Compound; Symmetry; Case; Theory; Remark; Transition level above valence band (0/-1) [eV]
Ba5SrO6; C2/m, No. 12; Li_{Sr} center; ML-r2SCAN with HSE06 band edges; further charges may be stable; 0.50
SrSnB4F16; C2/m; interstitial F; ML-r2SCAN with HSE06 band edges; further charges may be stable; 2.12
LuYO3; P63/mmc; Y vacancy; ML-HSE06; further charges may be stable; 1.08
Ag2HgSiSe4; I-4; Si vacancy; ML-HSE06; further charges may be stable; 1.05
boron thiophosphate; I222, No. 23; Br_{S} center; ML-HSE06; further charges may be stable; 1.82
lanthanum hafnium oxide; C2/m, No. 12; Hf_{i} center; ML-HSE06; further charges may be stable; 5.35
NiGaSeS; I2_12_12_1, No. 24; P_{S} center; ML-DD-RSH-CAM; further charges may be stable; 0.95
anhydrous sodium sulfate; Fddd, No. 70; V_{O} center; ML-DD-RSH-CAM; further charges may be stable; 8.85
Lu3Al16In9Ga8P36; P1, No. 1; Mg_{In} center; ML-HSE06; further charges may be stable; 0.11
bismuth octaborate; P-1, No. 2; Zr_{Bi} center; ML-DD-RSH-CAM; further charges may be stable; 6.20
La3Mo4O16F; P-1, No. 2; Mg_{La} center; ML-DD-RSH-CAM; further charges may be stable; 2.37
BaSn3S4; Cmcm, No. 63; K_{Ba} center; ML-DD-RSH-CAM; further charges may be stable; 0.00
trimagnesium dinitride; Ia-3, No. 206; Li_{Mg} center; ML-r2SCAN with HSE06 band edges; further charges may be stable; 0.84
InAl3As4; P-43m; Mg on In's site; ML-HSE06; further charges may be stable; 0.08
barium monoxide; Fm-3m, No. 225; N_{O} center; ML-HSE06; further charges may be stable; 2.19
SiCH2; P3m1, No. 156; V_{C} center; ML-HSE06; further charges may be stable; 3.73